{"compound": "CaLaRh2Si", "space_group": "Imm2", "method": "ML-r²SCAN", "elastic constant (C66) [GPa]": 36}
{"compound": "TlSbO2", "space_group": "P21/c", "method": "ML-r²SCAN+rVV10", "elastic constant (C66) [GPa]": 11}